a Gd/3C-SiC(001) stack was studied in ML-r2SCAN with HSE06 band edges (remark: this method failed a lab check; 4f levels left out), where its electron barrier equals 0.4 eV.
Within ML-r2SCAN with HSE06 band edges, a C$_{49}$-TiSi$_2$/β-Ga$_2$O$_3$(100) stack (remark: this method failed a lab check) is found to have an electron barrier of 0.2 eV.
a Co$_3$Rh gate electrode on HfSiO$_4$ was studied in ML-DFT (r2SCAN) (remark: a learned potential made the glass), where its unrelaxed work of separation equals 1.1 J/m².
A (0 1 0) slab of PdF$_4$ (space group Fdd2) (from the bulk band edges) was studied in ML-hybrid DFT (HSE06), where its ionization energy equals 11.1 eV.
Within ML-DFT (r2SCAN), a (1 0 0) slab of ScLu(AsO$_4$)$_2$ (space group I$\bar{4}$m2) (from the bulk band edges) is found to have an ionization energy of 8.3 eV.
CuGeSiO$_5$ (space group P2$_1$/c) was studied in ML-r2SCAN+U, where its estimated band gap equals 2.6 eV.
non-crystalline Ca$_{39}$Sr$_{8.5}$Mg$_{2.5}$O$_{50}$ was studied in ML-r2SCAN+rVV10 (remark: a learned potential made the glass), where its Young's modulus equals 66 GPa.
RhAs on H-terminated diamond(110) was studied in ML-DFT (r2SCAN), where its interface energy equals 0.1 J/m².